{"compound": "In2PtSr", "space_group": "Cmcm", "method": "ML-DFT-r2SCAN", "vibrational free energy (50 K) [meV/atom]": 17.8}
{"compound": "IrNiO4", "space_group": "Pnc2", "method": "ML-DFT-r2SCAN", "vibrational free energy (50 K) [meV/atom]": 72.6}
{"compound": "Ag12ReTaZn3", "space_group": "C2/m", "method": "ML-DFT-r2SCAN", "vibrational free energy (50 K) [meV/atom]": 20.5}
{"compound": "ordered Ca0.2Sr0.8O", "space_group": "R3", "method": "ML-DFT-r2SCAN", "vibrational free energy (50 K) [meV/atom]": 43.1}